According to ML-r2SCAN+rVV10, amorphous Nb0.56B0.38P0.06O2.12 (remark: a learned potential made the glass) has a density of 3.43 g/cm³.

At the ML-r2SCAN+rVV10 level, amorphous B0.51Y0.49O1.5 (remark: a learned potential made the glass) shows a density of 4.02 g/cm³.

According to ML-r2SCAN+rVV10, amorphous SiAlYOxNy (Si:Al:Y = 56:27:17, O:N = 85:15) (remark: a learned potential made the glass) has a density of 3.17 g/cm³.

At the ML-r2SCAN+rVV10 level, amorphous La42Ga30Na24Al4 oxide (remark: a learned potential made the glass) shows a density of 5.20 g/cm³.

At the ML-r2SCAN level, amorphous Co65Nb29Fe6 (remark: a learned potential made the glass) shows a density of 8.84 g/cm³.

At the ML-r2SCAN+rVV10 level, amorphous Sr0.47Y0.39Hf0.14O1.335 (remark: a learned potential made the glass) shows a density of 5.34 g/cm³.

At the ML-r2SCAN+rVV10 level, amorphous B52Ti27Zn21 oxide (remark: a learned potential made the glass) shows a density of 3.27 g/cm³.

According to ML-r2SCAN+rVV10, amorphous La0.52Al0.27Hf0.21O1.605 (remark: a learned potential made the glass) has a density of 6.26 g/cm³.

According to ML-r2SCAN+rVV10, amorphous Ge0.31Sb0.33Te0.36 (remark: a learned potential made the glass) has a density of 5.75 g/cm³.

At the ML-r2SCAN+rVV10 level, amorphous P50N50 oxide (remark: a learned potential made the glass) shows a density of 3.03 g/cm³.

According to ML-r2SCAN+rVV10, amorphous SiAlOxNy (Si:Al = 68:32, O:N = 61:39) (remark: a learned potential made the glass) has a density of 2.83 g/cm³.

According to ML-r2SCAN+rVV10, amorphous SiHfOxNy (Si:Hf = 57:43, O:N = 74:26) (remark: a learned potential made the glass) has a density of 5.63 g/cm³.